{"compound": "MnCu₃LiTeO₆", "space_group": "C2", "method": "ML-r2SCAN+U", "modulus of rigidity (G) [GPa]": 38.9}